Surrogate-model predictions

AlAs, pair made of substitutional Si on the Al site and substitutional Cl on the As site
functional: surrogate HSE06
pairing energy (Cl_As¹⁺ + Si_Al¹⁺ ⇌ (Cl_As-Si_Al)²⁺, energy released on pairing): -0.21 eV

MgO, pair made of the O vacancy and substitutional Te on the O site
functional: surrogate HSE06
remark: shallow levels aren't counted
charge-state transition level (3+/4+) referenced to the VBM: 0.52 eV